Machine-learning estimates, not calculations

{"compound": "RuB2(100) grown on Sr2NI(10-14)", "method": "ML-estimated r²SCAN+rVV10", "remark": "this method failed a lab check: work of separation", "ideal work of separation [J m⁻²]": 2.12}
{"compound": "TiC(100) grown on SrMg2As2(0001)", "method": "ML-estimated r²SCAN+rVV10", "remark": "this method failed a lab check: work of separation", "ideal work of separation [J m⁻²]": 0.96}